Approximate values from a learned model for known or invented materials:

- TaCoO(PO4) (P212121), at 300 K: ML-r2SCAN+U wave-like tunneling share of κL in percent 15
- rhombohedral Y3RhO6 (R-3, no. 148), T/K = 300: ML-r2SCAN wave-like tunneling share of κL in percent 4
- rhombohedral Sn3SmRhO6 (R-3c, no. 167), T/K = 300: ML-r2SCAN wave-like tunneling share of κL in percent 9
- cubic LiCa2(CN2)I3 (Fd-3m, no. 227), T/K = 300: ML-r2SCAN wave-like tunneling share of κL in percent 30
- monoclinic Ag2CdSiOS3 (Cm, no. 8), T/K = 300: ML-r2SCAN wave-like tunneling share of κL in percent 25
- monoclinic La6Tl4O12Te3 (C2/m, no. 12), T/K = 300: ML-r2SCAN wave-like tunneling share of κL in percent 26
- Ba4B2Te6S3 (P-1), at 300 K: ML-r2SCAN+rVV10 wave-like tunneling share of κL in percent 19
- cubic La4C3 (I-43d, no. 220), T/K = 300: ML-r2SCAN wave-like tunneling share of κL in percent 22
- ZnNiFe4O8 (P1), at 300 K: ML-r2SCAN+U wave-like tunneling share of κL in percent 3
- orthorhombic BiScO3 (Pnma, no. 62), T/K = 300: ML-r2SCAN wave-like tunneling share of κL in percent 18
- monoclinic Pb2CdO2I2 (C2/m, no. 12), T/K = 300: ML-r2SCAN+rVV10 wave-like tunneling share of κL in percent 7
- Ca4Te3Se (Cmmm), at 300 K: ML-r2SCAN+rVV10 wave-like tunneling share of κL in percent 3
- rhombohedral LaCuTeS (R-3m, no. 166), T/K = 300: ML-r2SCAN+rVV10 wave-like tunneling share of κL in percent 6
- tetragonal ThOSe (P4/nmm, no. 129), T/K = 300: ML-r2SCAN wave-like tunneling share of κL in percent 2
- rhombohedral Lu3AlO6 (R-3, no. 148), T/K = 300: ML-r2SCAN wave-like tunneling share of κL in percent 4
- monoclinic KSmO2 (P2_1/c, no. 14), T/K = 300: ML-r2SCAN wave-like tunneling share of κL in percent 8
- LiSr2(SiN2)I3 (P-1), at 300 K: ML-r2SCAN wave-like tunneling share of κL in percent 21
- monoclinic Ag2CoIn2S5 (Cm, no. 8), T/K = 300: ML-r2SCAN wave-like tunneling share of κL in percent 10
- monoclinic K2Cu3V4O12F4 (P2_1/c, no. 14), T/K = 300: ML-r2SCAN wave-like tunneling share of κL in percent 42
- tetragonal La2S2Te (I4/mmm, no. 139), T/K = 300: ML-r2SCAN wave-like tunneling share of κL in percent 2
- rhombohedral FeInF6 (R-3, no. 148), T/K = 300: ML-r2SCAN+U wave-like tunneling share of κL in percent 7
- rhombohedral LaMg3P3 (R-3, no. 148), T/K = 300: ML-r2SCAN+rVV10 wave-like tunneling share of κL in percent 3
- monoclinic MgGeSe3 (C2/m, no. 12), T/K = 300: ML-r2SCAN+rVV10 wave-like tunneling share of κL in percent 3
- rhombohedral AgIr2FeS6 (R3, no. 146), T/K = 300: ML-r2SCAN wave-like tunneling share of κL in percent 3
- orthorhombic Rb2SiAs2 (Ibam, no. 72), T/K = 300: ML-r2SCAN+rVV10 wave-like tunneling share of κL in percent 6
- monoclinic CdH2C4 (Cc, no. 9), T/K = 300: ML-r2SCAN wave-like tunneling share of κL in percent 7
- cubic Zn2Si3O8 (P4_332, no. 212), T/K = 300: ML-r2SCAN wave-like tunneling share of κL in percent 6
- trigonal Cr4InBF12 (P-3m1, no. 164), T/K = 300: ML-r2SCAN+U wave-like tunneling share of κL in percent 42
- monoclinic MnS4 (P2_1/c, no. 14), T/K = 300: ML-r2SCAN+rVV10 wave-like tunneling share of κL in percent 3
- BaCuIrO6 (C2), at 300 K: ML-r2SCAN wave-like tunneling share of κL in percent 6
- monoclinic GaBiSe3 (Cc, no. 9), T/K = 300: ML-r2SCAN+rVV10 wave-like tunneling share of κL in percent 12
- monoclinic VPSeS3 (C2/m, no. 12), T/K = 300: ML-r2SCAN+rVV10 wave-like tunneling share of κL in percent 2